Machine-learning estimates, not calculations

formula & functional & remark & interfacial work of separation [J m-2] \\
\hline
tetragonal yttrium disilicide (103)/tetragonal HgCdTe2(100) [zincblende (110)] & ML-estimated r2SCAN+rVV10 & this method failed a lab check: work of separation & 0.64 \\